Output of a DFT surrogate (not simulated directly).

ML-DD-RSH-CAM gives a H interstitial (H_i) in scandium vanadate (#88) (remark: further charges may be stable) a (+/0) CTL above the VBM of 2.33 eV.
ML-HSE06 hybrid DFT predicts that a Si interstitial (Si_i) in Si8BC6N (#111) (remark: further charges may be stable) has a (+/0) CTL above the VBM of 1.40 eV.
ML-DD-RSH-CAM gives a S vacancy (V_S) in Si9Sn9S35 (#8) (remark: further charges may be stable) a (+/0) CTL above the VBM of 1.20 eV.
ML-r2SCAN+rVV10 with HSE06 band edges gives a Mo substitutional on Nb (Mo_Nb) in NbK3Se4 (#62) (remark: further charges may be stable) a (+/0) CTL above the VBM of 1.35 eV.